# A fitted model's guesses for known or invented materials

| compound | symmetry | functional | formation enthalpy [eV/atom] |
|---|---|---|---|
| Zn16Ga3SnPt2 | I-4m2 | ML-r2SCAN | -0.12 |